| Crystal | Space group | System | Theory | Remark | Result |
|---|---|---|---|---|---|
| MnCuSnWS6 | Pbcm, No. 57 | - | ML-DD-RSH-CAM with spin-orbit coupling | - | estimated band gap 1.08 eV |
| amorphous HfO2–SrO–ZrO2 (71 mol% HfO2, 15 mol% SrO, 14 mol% ZrO2) | - | - | ML-r2SCAN with HSE06's shift | a learned potential made the glass; this method failed a lab check | estimated E_Tauc 5.43 eV |
| 1L arsenene in contact with Mg(10-10) | - | - | ML-r2SCAN+rVV10 with HSE06 band edges | this method failed a lab check | n-type Schottky barrier 0.50 eV |
| Zn2BeS3 (010) | Cc, No. 9 | - | ML-r2SCAN+rVV10 | - | surface energy γ 0.72 J/m2 |
| Ga0.875Al0.125As–GaP0.5As0.5 heterointerface on GaP(110) | - | - | ML-HSE06 with spin–orbit coupling | this method failed a lab check | E_c(GaAs0.5P0.5) - E_c(Al0.125Ga0.875As) 0.16 eV |
| TlNbO3 | P-31c | - | ML-r2SCAN+rVV10 | - | effective hole mass 0.54 mₑ |
| HgAgAuAl | F-43m | - | ML-r²SCAN | - | compression modulus 102 GPa |
| GaSb0.5As0.5–In0.5Al0.5As0.5Sb0.5 heterointerface on GaSb(001) | - | - | ML-HSE06 with spin–orbit coupling | this method failed a lab check | E_c(In0.5Al0.5As0.5Sb0.5) - E_c(GaAs0.5Sb0.5) 0.42 eV |
| amorphous Zr0.86Hf0.14O0.8N0.8 | - | - | ML-r2SCAN with HSE06's shift | a learned potential made the glass; this method failed a lab check | estimated E_Tauc 2.98 eV |
| amorphous HfO2-Lu2O3 (molar ratio 88.9:11.1) | - | - | ML-r2SCAN+rVV10 | a learned potential made the glass | formation energy E_f -3.75 eV per atom |
| a-SiO2/(Ge,V)O_x/a-HfO2 (interlayer with Ge:V = 50:50 and 10.9×10¹⁴ cations cm⁻²) | - | - | ML-r²SCAN | a learned potential made the glass; this method failed a lab check; the HfO2 is largely crystalline | Vth change -0.179 V |
| Cu2SiSeS2 | Imm2, No. 44 | At-on-S substitution | ML-DD-RSH-CAM | further charges may be stable | E(0/-1) - E_VBM 1.50 eV |
| β-In0.5Al1.5O3–β-AlGa0.5In0.5O3 heterointerface on β-Al0.25Ga1.75O3(001) | - | - | an ML model of a dielectric-dependent hybrid with spin–orbit coupling | this method failed a lab check | E_c(β-AlIn0.5Ga0.5O3) - E_c(β-Al1.5In0.5O3) -0.70 eV |
| In0.1875Al0.8125As0.0625Sb0.9375/Al0.0625Ga0.9375Sb on CdSe0.6875Te0.3125(110) | - | - | ML-HSE06 with spin–orbit coupling | this method failed a lab check | E_v(In0.1875Al0.8125As0.0625Sb0.9375) - E_v(Al0.0625Ga0.9375Sb) -0.40 eV |
| TlGeSe3 | P31, No. 144 | - | ML-r²SCAN | - | high-frequency dielectric constant ε_∞ 8.3 |
| LuBi3O6 | R-3, No. 148 | Zr-on-Lu substitution | ML-HSE | further charges may be stable | E(0/-1) - E_VBM 2.93 eV |